ML-r²SCAN with hybrid band edges predicts that an amorphous Ge0.8Ta0.2O2.1 gate dielectric on 4H-SiC (remark: a learned potential made the glass; this method failed a lab check) has a ΔEc (Ge0.8Ta0.2O2.1 relative to 4H-SiC) of 0.43 eV.
ML-r²SCAN with hybrid band edges gives an amorphous HfxSn1−xO2 (x = 0.6) gate dielectric on single-layer MoS2 (remark: a learned potential made the glass; this method failed a lab check) a ΔEc (Hf0.6Sn0.4O2 relative to MoS2) of 0.59 eV.
ML-r²SCAN with hybrid band edges gives an amorphous Si0.9Ga0.1O1.67N0.19 gate dielectric on SiGe (remark: a learned potential made the glass; this method failed a lab check) a ΔEc (Si0.9Ga0.1O1.67N0.19 relative to SiGe) of 3.05 eV.
ML-r²SCAN with hybrid band edges, after melting in r²SCAN gives an amorphous SnO2 gate dielectric on Ge (remark: this method failed a lab check) a ΔEc (SnO2 relative to Ge) of -0.75 eV.
ML-r²SCAN with hybrid band edges gives an amorphous Ga0.8Sn0.2O1.6 gate dielectric on 4H-SiC (remark: a learned potential made the glass; this method failed a lab check) a ΔEc (Ga0.8Sn0.2O1.6 relative to 4H-SiC) of -1.49 eV.
ML-r²SCAN with hybrid band edges gives an amorphous YO1.09N0.27 gate dielectric on SiGe3 (remark: a learned potential made the glass; this method failed a lab check) a ΔEc (Y1O1.09N0.27 relative to SiGe3) of 1.63 eV.
ML-r²SCAN with hybrid band edges gives an amorphous Al0.6Ti0.4O1.7 gate dielectric on Ge (remark: a learned potential made the glass; this method failed a lab check) a ΔEc (Al0.6Ti0.4O1.7 relative to Ge) of 1.75 eV.
ML-r²SCAN with hybrid band edges gives an amorphous Sr0.5Ti0.5O0.91N0.39 gate dielectric on Ge (remark: a learned potential made the glass; this method failed a lab check) a ΔEc (Sr0.5Ti0.5O0.91N0.39 relative to Ge) of 1.92 eV.
ML-r²SCAN with hybrid band edges predicts that an amorphous Si0.9La0.1O1.95 gate dielectric on GaN (remark: a learned potential made the glass; this method failed a lab check) has a ΔEc (Si0.9La0.1O1.95 relative to GaN) of 3.86 eV.
ML-r²SCAN with hybrid band edges predicts that an amorphous Hf0.6Y0.4O1.8 gate dielectric on 4H-SiC (remark: a learned potential made the glass; this method failed a lab check) has a ΔEc (Hf0.6Y0.4O1.8 relative to 4H-SiC) of 0.59 eV.
ML-r²SCAN with hybrid band edges gives an amorphous GaNdO3 gate dielectric on GaSb (remark: a learned potential made the glass; this method failed a lab check; 4f levels left out) a ΔEc (GaNdO3 relative to GaSb) of 1.50 eV.
ML-r²SCAN with hybrid band edges predicts that an amorphous Tb0.7Hf0.3ON0.43 gate dielectric on single-layer WSe2 (remark: a learned potential made the glass; this method failed a lab check; 4f levels left out) has a ΔEc (Tb0.7Hf0.3O1N0.43 relative to WSe2) of 2.26 eV.
ML-r²SCAN with hybrid band edges predicts that an amorphous La2O3 gate dielectric on single-layer WS2 (remark: a learned potential made the glass; this method failed a lab check) has a ΔEc (La2O3 relative to WS2) of 3.42 eV.
ML-r²SCAN with hybrid band edges predicts that amorphous B1O1.29N0.14 on monolayer WS2 (remark: a learned potential made the glass; this method failed a lab check) has a ΔEc (B1O1.29N0.14 relative to WS2) of 3.11 eV.
ML-r²SCAN with hybrid band edges gives amorphous Ga0.7Al0.3O1.09N0.27 on InGaP2 (remark: a learned potential made the glass; this method failed a lab check) a ΔEc (Ga0.7Al0.3O1.09N0.27 relative to InGaP2) of 0.37 eV.
ML-r²SCAN with hybrid band edges predicts that an amorphous P0.8Sn0.2O2.4 gate dielectric on 4H-SiC (remark: a learned potential made the glass; this method failed a lab check) has a ΔEc (P0.8Sn0.2O2.4 relative to 4H-SiC) of 2.87 eV.